Compound & Functional & Remark & Elastic modulus [GPa] \\
\hline
amorphous Si0.49B0.33Ca0.1Zr0.08O1.136N0.399 & ML-r2SCAN+rVV10 & a learned potential made the glass & 82 \\
amorphous 94.2SiO2·5.8Al2O3 & ML-r2SCAN+rVV10 & a learned potential made the glass & 71 \\
amorphous Si0.73Mg0.16B0.11O0.63N0.77 & ML-r2SCAN+rVV10 & a learned potential made the glass & 154 \\
amorphous Al40Mo35Hf25 oxynitride with 25% N & ML-r2SCAN+rVV10 & a learned potential made the glass & 139 \\
amorphous H36B32Co32 at 1.892 g/cm³ & ML-r2SCAN+rVV10 & a learned potential made the glass & 141 \\
amorphous 84PbO·16WO3 & ML-r2SCAN+rVV10 & a learned potential made the glass & 29.6 \\
amorphous Si0.78Y0.22O1.494N0.264 & ML-r2SCAN+rVV10 & a learned potential made the glass & 94 \\
amorphous Si0.78Y0.16Ca0.06O0.507N0.902 & ML-r2SCAN+rVV10 & a learned potential made the glass & 159 \\